Machine-learning estimates, not calculations

surrogate r2SCAN+rVV10 gives the double perovskite Ca₃WO₆(001)/tetragonal AgAlS₂(101) interface a work of separation of 1.27 J/m².